* Fe3Y on amorphous HfO2 with 7 O/nm² between them: ML-r2SCAN (remark: a learned potential made the glass) ideal work of separation with unrelaxed surfaces 3.30 J/m^2
* Nb3Sc on amorphous Al2O3: ML-r2SCAN (remark: a learned potential made the glass) ideal work of separation with unrelaxed surfaces 3.68 J/m^2
* amorphous ZrO2 with a PtCr metal gate: ML-r2SCAN (remark: a learned potential made the glass) ideal work of separation with unrelaxed surfaces 2.63 J/m^2
* amorphous SiO2 with an IrTi metal gate: ML-r2SCAN (remark: a learned potential made the glass) ideal work of separation with unrelaxed surfaces 2.03 J/m^2
* amorphous Al2O3 with a TaRu metal gate: ML-r2SCAN (remark: a learned potential made the glass) ideal work of separation with unrelaxed surfaces 2.56 J/m^2
* largely disordered Hf3Ca on amorphous Al2O3 with 4.5 O/nm² between them: ML-r2SCAN (remark: a learned potential made the glass) ideal work of separation with unrelaxed surfaces 3.34 J/m^2
* amorphous HfSiO4 with a crystalline Ti3Hf metal gate: ML-r2SCAN (remark: a learned potential made the glass) ideal work of separation with unrelaxed surfaces 3.50 J/m^2
* amorphous HfO2 with a MgV metal gate: ML-r2SCAN (remark: a learned potential made the glass) ideal work of separation with unrelaxed surfaces 1.95 J/m^2